Machine-learning estimates for known or invented materials (not calculations)

With ML-r2SCAN meta-GGA, we obtain for the (11-2) facet of Sc3N2 (C2/m) a γ_surf of 1.34 J/m2. With ML-r2SCAN+rVV10, we obtain for CoAl(110) on KCl(110) (rock salt structure) (remark: this method failed a lab check) a separation work of 0.38 J/m2. Calculations on ZrHf2O2 (R-3m) with ML-r2SCAN+rVV10 yield an estimated band gap of 0.00 eV. With ML-r2SCAN+rVV10, we obtain for Sc4KO2N3 (R-3m) an estimated band gap of 1.58 eV. With ML-r2SCAN meta-GGA, we obtain for AgBiSe2F6 (C2/c) an effective mass of holes of 5.3 mₑ. Calculations on a Tl(0001)/Ta2Si(101) stack with ML-r2SCAN+rVV10 (remark: this method failed a lab check) yield a separation work of 1.86 J/m2. With ML-r2SCAN meta-GGA, we obtain for Ga3Nb4GdSi4N16 (P21/c) an electron effective mass m* of 1.74 mₑ. With ML-r2SCAN with HSE06 band edges, we obtain for the InP(001)/VZn3 interface (remark: this method failed a lab check) an electron barrier height of 0.38 eV. With ML-r2SCAN+rVV10, we obtain for C11H9ClN2S2 (P-1) an effective mass of holes of 7.1 mₑ. Calculations on LaTiON glass (38.2 at.% La, 5.2 at.% Ti, 34.5 at.% O and 22.1 at.% N) with ML-r2SCAN with HSE06's shift (remark: a learned potential made the glass; this method failed a lab check) yield an estimated E_Tauc of 2.91 eV. Calculations on SnGaAgO2 (P-3) with ML-r2SCAN meta-GGA yield a bare plasma frequency ωpl of 4.16 eV. With ML-r2SCAN+U, we obtain for TbCrO3 (Pnma) an effective mass of holes of 4.3 mₑ.